# Machine-learning estimates for known or invented materials

Crystal	Space group	Method	Result
BiIrTe	P213	ML-r²SCAN	hole effective mass m_h* 0.29 m0
orthorhombic AuCaS₃Y	Cmcm	an ML model of a calculation of effective masses (r2SCAN on HSE06's structure, without spin-orbit coupling)	average effective mass of holes 0.9 m0